# Neural-network predictions for possibly hypothetical materials

formula & symmetry & theory & predicted E$_g$ [eV] \\
\hline
orthorhombic TaTiN$_3$ & Pmmn, no. 59 & ML-HSE06 & 0.5 \\
Y8Sc7GaO24 & P-1 & ML-HSE06 & 6.2 \\
monoclinic ThGeN & P2$_1$/m, no. 11 & ML-HSE06 & 0.0 \\
orthorhombic VCu$_2$KS$_4$ & Ama2, no. 40 & ML-HSE06 & 2.1 \\